Estimated by a model fitted to DFT

Within ML-predicted r2SCAN+rVV10, hexagonal Pt$_2$Ge (11$\bar{2}$1) grown on tetragonal Sn (100) is found to have a work of separation (WoS) of 1.94 J m-2.